Formula & Symmetry & Method & Electronic permittivity \\
\hline
GaScO3 & R32 & ML-DFT (r2SCAN) & 4.24 \\